ML-r²SCAN predicts that amorphous Ti56P25La19 oxide (remark: a learned potential made the glass) has a DC dielectric constant of 19.2.
ML-HSE06 on a learned potential's paths predicts that O vacancy (V_O) diffusion in orthorhombic W2Zr5Ba8O24 (Cmmm) (ion charge: -2, path: the easiest) has a migration energy ΔEm of 0.99 eV.
ML-HSE06 gives monoclinic AlWLaO6 (P2_1) a high-frequency dielectric constant ε∞ of 4.05.
ML-r2SCAN+U predicts that triclinic Mn5Na2O10 (P-1) has a predicted band gap of 1.01 eV.
ML-r2SCAN+rVV10 with HSE06 band edges predicts that orthorhombic RuP2 (010) deposited on tetragonal HfO2 (100) has a valence band offset ΔEv (positive if lower in HfO2) of 3.06 eV.
ML-r2SCAN+rVV10 predicts that triclinic WMg2Ba4TeO12(1 1 -1) (P-1) has a surface energy γ of 1.34 J/m².
ML-r²SCAN gives Co alloyed with La (T = 500 K) a segregation free energy at grain boundaries (ΔF_seg) of -1.98 eV.
ML-GGA-PBEsol gives the (001) surface of Be15V6FePo2Mo10 (P4mm) a surface energy γ of 0.22 J/m².
ML-r²SCAN predicts that orthorhombic Ga3Ti8B12PC4 (Cmce) has a predicted band gap of 0.00 eV.
ML-r2SCAN with HSE06's shift gives amorphous 60.3SiO2-23.1B2O3-5.1Li2O-11.5GeO2 (mol%) (remark: a learned potential made the glass; this method failed a lab check) a predicted optical gap E_opt from Tauc extrapolation of 6.50 eV.
ML-r²SCAN predicts that the C–Ta antisite pair in hexagonal W7TaC8 (P-6m2) (charge: 0) has a close anti-site pair energy of 12.89 eV.
ML-r2SCAN with HSE06 band edges gives the H interstitial (H_i) in orthorhombic RbReO4 (rubidium perrhenate) (Pbcn) (remark: further charges may be stable) a transition level ε(+/0) measured from the VBM of 3.82 eV.
ML-HSE06 predicts that rhombohedral Sc3Mg2SbTe8 (R-3m) has a predicted band gap of 1.34 eV.
ML-HSE06 gives a Sn-on-Gd substitution (Sn_Gd) in orthorhombic Gd2O3 (gadolinium oxide) (Pbcn) (remark: further charges may be stable) a transition level ε(+/0) measured from the VBM of 3.65 eV.
ML-r²SCAN predicts that rhombohedral Sn3AlTa3Hf8Ce3 (R-3m) has an E_form of -0.23 eV/atom.
ML-r²SCAN predicts that orthorhombic CuLuO3 (Pbcm) has an E_form of -2.27 eV/atom.
ML-BEEF-vdW, on RPBE's structures gives rhombohedral Y2Mg6ScSi2Sn4(10-14) (R-3m) a ΔE_ads of H* (DFT, BEEF-vdW) of -0.39 eV.
ML-r²SCAN predicts that Lu2MgBRu4Pt4 (Cm) has a K0 of 199 GPa.
ML-r²SCAN predicts that hexagonal AlTa4O2(10-10) (P6_3/mmc) has a workfunction of 4.07 eV.
ML-HSE06 with spin–orbit coupling gives the GaSb–In0.8125Al0.1875As0.75Sb0.25 heterointerface on GaSb(110) (remark: this method failed a lab check) a conduction band offset ΔEc (positive if lower in GaSb) of -0.63 eV.
ML-r²SCAN predicts that the P–Fe antisite pair in monoclinic FeP2 (iron diphosphide) (P2_1/c) (charge: 0) has a close anti-site pair energy of 4.38 eV.
ML-r2SCAN+rVV10 predicts that amorphous 32.2Sc2O3-19.5Al2O3-17.8Y2O3-30.5ZrO2 (mol%) (remark: a learned potential made the glass) has a formation energy of -3.66 eV/atom.
ML-HSE06 predicts that an O vacancy (Vac_O) in triclinic V4Bi6BaO20 (P-1) (remark: further charges may be stable) has a transition level ε(+/0) measured from the VBM of 3.55 eV.
an ML model of a dielectric-dependent hybrid with spin–orbit coupling gives the KSb0.75Ta0.25O3–Ca0.5Ba0.5GeO3 heterointerface on YInO3(001) (remark: this method failed a lab check) a conduction band offset ΔEc (positive if lower in KTa0.25Sb0.75O3) of -0.57 eV.